# Approximate values from a learned model for real and hypothetical materials (not first-principles results)

When orthorhombic PtIrBr7 (Cmmm) is calculated with ML-r2SCAN+rVV10, the compression modulus is 20.2 GPa. We ran ML-r2SCAN+rVV10 on orthorhombic Ba2GeTe5 (Pnma) and found that its compression modulus is 29.5 GPa. When Sr3LaScN4 (P21/c) is calculated with ML-r2SCAN+rVV10, the compression modulus is 75 GPa. When monoclinic Th(NO3)2(OH)2·2H2O (C2/c) is calculated with ML-r2SCAN+rVV10, the compression modulus is 38.0 GPa. We ran ML-r2SCAN on Mg5Au2Ge (Pbam) and found that its compression modulus is 66 GPa. When monoclinic MnPdO4 (P2/m) is calculated with ML-r2SCAN+U, the compression modulus is 200 GPa. When orthorhombic Rh5Zn6Ga (Immm) is calculated with ML-r2SCAN, the compression modulus is 179 GPa. We ran ML-r2SCAN+rVV10 on Ba2CaYTe4 (P2/m) and found that its compression modulus is 42.2 GPa. We ran ML-r2SCAN on Sr2CuGe3 (Fmmm) and found that its compression modulus is 59 GPa. When orthorhombic Cu(N2)(AsF6) (P2_12_12_1) is calculated with ML-r2SCAN+rVV10, the compression modulus is 16.2 GPa. When Ga3YO6 (Amm2) is calculated with ML-r2SCAN+U, the compression modulus is 162 GPa. We ran ML-r2SCAN on tetragonal BaSrCaLaPb12 (P4/mmm) and found that its compression modulus is 43.1 GPa.